Predictions of a model fitted to DFT (not calculations)

Zr8Ga21Mo3O48 [P2, #3], Al dopant on a Zr site (Al_Zr) by ML-HSE06 (remark: further charges may be stable) => charge-state transition level (0/−) referenced to the VBM 0.68 eV
Hg(SbH3)CO3 [Pna2_1, #33], native O interstitial (O_i) by ML-r2SCAN+rVV10 with HSE06 band edges (remark: further charges may be stable) => charge-state transition level (0/−) referenced to the VBM 1.92 eV
CuIn3P2Te2 [P-4m2, #115], C dopant on a P site (C_P) by ML-HSE06 (remark: further charges may be stable) => charge-state transition level (0/−) referenced to the VBM 0.02 eV
AgInO2 (silver indium oxide) [R-3m, #166], Ga dopant on an In site (Ga_In) by ML-r2SCAN with HSE06 band edges (remark: further charges may be stable) => charge-state transition level (0/−) referenced to the VBM 2.30 eV
YCuTeS [P2_1/c, #14], O dopant on a S site (O_S) by ML-r2SCAN with HSE06 band edges (remark: further charges may be stable) => charge-state transition level (0/−) referenced to the VBM 1.37 eV
WSe2 (tungsten(IV) selenide) [P2/m, #10], Ag dopant on a W site (Ag_W) by ML-DD-RSH-CAM (remark: further charges may be stable) => charge-state transition level (0/−) referenced to the VBM 0.62 eV
GeSe2 (germanium(IV) selenide) [Fdd2, #43], Ga dopant on a Ge site (Ga_Ge) by ML-HSE06 (remark: further charges may be stable) => charge-state transition level (0/−) referenced to the VBM 0.56 eV
Ca2Ge2B4As3P5 [C2, #5], Sc dopant on an As site (Sc_As) by ML-r2SCAN with HSE06 band edges (remark: further charges may be stable) => charge-state transition level (0/−) referenced to the VBM 0.50 eV
ordered ZnSe0.5S0.5 [P-4m2, #115], N dopant on a S site (N_S) by ML-HSE06 (remark: further charges may be stable) => charge-state transition level (0/−) referenced to the VBM 0.14 eV
Y2Tm4Si6O21 [P-1, #2], native O interstitial (O_i) by ML-r2SCAN with HSE06 band edges (remark: further charges may be stable; 4f levels left out) => charge-state transition level (0/−) referenced to the VBM 2.65 eV
MgSiAsP [I212121], interstitial P by ML-HSE06 (remark: further charges may be stable) => charge-state transition level (0/−) referenced to the VBM 1.16 eV
BeCd4Te5 [I-4m2, #119], Li dopant on a Be site (Li_Be) by ML-r2SCAN+rVV10 with HSE06 band edges (remark: further charges may be stable) => charge-state transition level (0/−) referenced to the VBM 0.06 eV